Formula  Method  Remark  Formation energy E_f [eV per atom]
non-crystalline Si-Sr-Ta-O-N (cation ratio Si:Sr:Ta = 63:31:6, N/(N+O) = 0.15)  ML-r2SCAN meta-GGA  a learned potential made the glass  -2.75
non-crystalline Si-Sc-O-N (cation ratio Si:Sc = 81:19, N/(N+O) = 0.18)  ML-r2SCAN meta-GGA  a learned potential made the glass  -2.65
amorphous As66Ti30Al4 oxynitride with 31% N  ML-r2SCAN meta-GGA  a learned potential made the glass  -1.70
amorphous Ge13Sb40Te47  ML-r2SCAN+D3  a learned potential made the glass  0.04
non-crystalline Al-Si-O-N (cation ratio Al:Si = 65:35, N/(N+O) = 0.39)  ML-r2SCAN meta-GGA  a learned potential made the glass  -2.26
non-crystalline MgSiOx (Mg:Si = 75:25)  ML-r2SCAN meta-GGA  a learned potential made the glass  -2.88
amorphous Al81Si13Sr6 oxide  ML-r2SCAN meta-GGA  a learned potential made the glass  -3.12
non-crystalline TaSiYOx (Ta:Si:Y = 53:39:8)  ML-r2SCAN meta-GGA  a learned potential made the glass  -3.00
non-crystalline TaYAlSiOx (Ta:Y:Al:Si = 63:18:14:5)  ML-r2SCAN meta-GGA  a learned potential made the glass  -3.09
non-crystalline Al-Sc-O-N (cation ratio Al:Sc = 91:9, N/(N+O) = 0.38)  ML-r2SCAN meta-GGA  a learned potential made the glass  -2.38
amorphous As14Ge7Mg13S66  ML-r2SCAN+D3  a learned potential made the glass  -0.39
non-crystalline AlYTaSiOx (Al:Y:Ta:Si = 52:29:15:4)  ML-r2SCAN meta-GGA  a learned potential made the glass  -3.30
amorphous Mg50Sr41Al9 oxide  ML-r2SCAN meta-GGA  a learned potential made the glass  -2.85
amorphous Si59Mg21Sc12Ti8 oxide  ML-r2SCAN meta-GGA  a learned potential made the glass  -3.02
amorphous Al42Ta32Sb26 oxide  ML-r2SCAN meta-GGA  a learned potential made the glass  -2.71
non-crystalline Si-Al-O-N (cation ratio Si:Al = 51:49, N/(N+O) = 0.33)  ML-r2SCAN meta-GGA  a learned potential made the glass  -2.32
non-crystalline As–Sb–Te–Se (39 at.% As, 6 at.% Sb, 34 at.% Te and 21 at.% Se)  ML-r2SCAN+D3  a learned potential made the glass  0.06
amorphous Sb74Y26 oxide  ML-r2SCAN meta-GGA  a learned potential made the glass  -2.21
non-crystalline As–Te–Se (5 at.% As, 76 at.% Te and 19 at.% Se)  ML-r2SCAN+D3  a learned potential made the glass  0.10
non-crystalline LaSrSiOx (La:Sr:Si = 38:37:25)  ML-r2SCAN meta-GGA  a learned potential made the glass  -3.35
non-crystalline Ti-Si-Sc-O-N (cation ratio Ti:Si:Sc = 43:42:15, N/(N+O) = 0.28)  ML-r2SCAN meta-GGA  a learned potential made the glass  -2.47
non-crystalline SiAlInTiOx (Si:Al:In:Ti = 39:29:21:11)  ML-r2SCAN meta-GGA  a learned potential made the glass  -2.85
non-crystalline As–S (26 at.% As and 74 at.% S)  ML-r2SCAN+D3  a learned potential made the glass  0.00
amorphous Si66Y34 oxynitride with 9% N  ML-r2SCAN meta-GGA  a learned potential made the glass  -3.02